Estimates for ideal, clean interfaces

the ZnAs(010) [Pbca]/Ba₃V₂O₈(011̄2) [R3̄m] interface was studied in ML-r2SCAN+rVV10, where its work of separation W_sep equals 0.7 J/m2. Within ML-r2SCAN+rVV10, P-3m1 TiTe2(0001) on P-3m1 Pd3P2S8(0001) (remark: this method failed a lab check: work of separation) is found to have a work of separation W_sep of 0.1 J/m2. Within ML-r2SCAN+rVV10, the Pt₅Se₄(001) [P2₁/c]/TiW(100) [Fd3̄m] [bcc (100)] interface is found to have a work of separation W_sep of 3.2 J/m2. the YNi₂(110) [Fd3̄m]/ZrB₁₂(110) [Fm3̄m] interface was studied in ML-r2SCAN+rVV10, where its work of separation W_sep equals 4.6 J/m2.